Surrogate-model predictions

cubic LiCl(100) on top of orthorhombic BiF3(010) was studied in ML-estimated r²SCAN+rVV10, where its work of separation equals 0.45 J/m².
cubic PdGa(110) on top of cubic Pd(111) was studied in ML-estimated r²SCAN+rVV10, where its work of separation equals 3.87 J/m².
Within ML-estimated r²SCAN+rVV10, orthorhombic PtF4(100) on top of rhombohedral MgPSe3(0001) is found to have a work of separation of 0.35 J/m².
Within ML-estimated r²SCAN+rVV10, cubic Pt(111) on top of cubic ThNiSn(100) (remark: this method failed a lab check: work of separation) is found to have a work of separation of 3.6 J/m².
I4/mmm OsAl2(110) on R-3m RbHoSe2(10-14) was studied in ML-estimated r²SCAN+rVV10, where its work of separation equals 1.09 J/m².
cubic Li2Te(110) on top of cubic IrSb3(110) was studied in ML-estimated r²SCAN+rVV10, where its work of separation equals 0.77 J/m².
P63/mmc Ti(10-11) on Pnnm FeAs2(010) was studied in ML-estimated r²SCAN+rVV10 (remark: this method failed a lab check: work of separation), where its work of separation equals 4.23 J/m².
hexagonal ThNi2(0001) on top of hexagonal HfB2(11-20) was studied in ML-estimated r²SCAN+rVV10, where its work of separation equals 5.16 J/m².
Within ML-estimated r²SCAN+rVV10, hexagonal Be(10-10) on top of tetragonal NbIr(101) is found to have a work of separation of 4.34 J/m².
cubic YNi2(100) on top of orthorhombic MgTi2O5(110) was studied in ML-estimated r²SCAN+rVV10 (remark: this method failed a lab check: work of separation), where its work of separation equals 2.52 J/m².
Within ML-estimated r²SCAN+rVV10, a Cd(0001)/BaO(001) stack (remark: this method failed a lab check: a work of adhesion's change between two substrates) is found to have a work of separation of 0.66 J/m².
Within ML-estimated r²SCAN+rVV10, cubic AlAs(110) on top of orthorhombic Ag5SbS4(010) is found to have a work of separation of 0.88 J/m².
hexagonal NbB2(10-11) on top of hexagonal Co(10-11) was studied in ML-estimated r²SCAN+rVV10, where its work of separation equals 3.88 J/m².
a Re(0001)/Sr-terminated SrHfO3(101) stack was studied in ML-estimated r²SCAN+rVV10 (remark: this method failed a lab check: a work of adhesion's change between two substrates), where its work of separation equals 1 J/m².
Within ML-estimated r²SCAN+rVV10, tetragonal Hf2Ge(211) on top of orthorhombic NiGe(101) is found to have a work of separation of 3.51 J/m².
P63/mmc Ti2AlN(0001) on Fddd Sc2Se3(001) was studied in ML-estimated r²SCAN+rVV10 (remark: this method failed a lab check: work of separation), where its work of separation equals 2.02 J/m².
Pm-3n V3Ge(100) on R-3m NaTmS2(0001) was studied in ML-estimated r²SCAN+rVV10 (remark: this method failed a lab check: work of separation), where its work of separation equals 1.13 J/m².
Within ML-estimated r²SCAN+rVV10, cubic LaTe(100) on top of hexagonal GaS(0001) (remark: this method failed a lab check: work of separation) is found to have a work of separation of 0.51 J/m².
cubic ErMg(110) on top of monoclinic MoO2(100) was studied in ML-estimated r²SCAN+rVV10, where its work of separation equals 3.38 J/m².
hexagonal NiSb(10-11) on top of cubic YH2(111) was studied in ML-estimated r²SCAN+rVV10, where its work of separation equals 1.98 J/m².
Within ML-estimated r²SCAN+rVV10, orthorhombic CuSe2(101) on top of orthorhombic Cr3C2(001) is found to have a work of separation of 3.17 J/m².
tetragonal V5Si3(100) on top of hexagonal Co(10-11) was studied in ML-estimated r²SCAN+rVV10, where its work of separation equals 4.58 J/m².
Within ML-estimated r²SCAN+rVV10, R-3m B(10-11) on F-43m NbFeSb(110) is found to have a work of separation of 3.2 J/m².
Within ML-estimated r²SCAN+rVV10, TaN(10-10) (P-6m2) on top of orthorhombic BaZnF4(010) (remark: this method failed a lab check: work of separation) is found to have a work of separation of 0.55 J/m².
P6/mmm MgB2(0001) on P63/mmc Be(10-11) was studied in ML-estimated r²SCAN+rVV10, where its work of separation equals 4.37 J/m².
orthorhombic BaPd(010) on top of cubic FeNi3(100) was studied in ML-estimated r²SCAN+rVV10, where its work of separation equals 1.83 J/m².
Within ML-estimated r²SCAN+rVV10, orthorhombic Ga(111) on top of cubic Li(111) is found to have a work of separation of 1.91 J/m².
Within ML-estimated r²SCAN+rVV10, P-4m2 AlGaAs2(100) [zincblende (110)] on Pm-3m BaZrO3(100) is found to have a work of separation of 1.11 J/m².
a Ca(001)/Mo2B(101) stack was studied in ML-estimated r²SCAN+rVV10 (remark: this method has passed no lab check, and failed one on pairs that react), where its work of separation equals 2.19 J/m².
Within ML-estimated r²SCAN+rVV10, a Sr(001)/corundum-type Al2O3(0001) stack (remark: this method failed a lab check: a work of adhesion's change between two substrates) is found to have a work of separation of 1.66 J/m².
Within ML-estimated r²SCAN+rVV10, P4/mmm NbRu(101) on Pnma NiSi(001) is found to have a work of separation of 4.12 J/m².
Within ML-estimated r²SCAN+rVV10, cubic LuIr2(111) on top of cubic Au(100) is found to have a work of separation of 3.44 J/m².